| Compound | Theory | Valence band step from the substrate to the film [eV] |
|---|---|---|
| ilmenite-type CaSnO3(01-12) on BiTaO4(100), fit 2 | ML-r2SCAN+rVV10 with HSE06 band edges | -0.50 |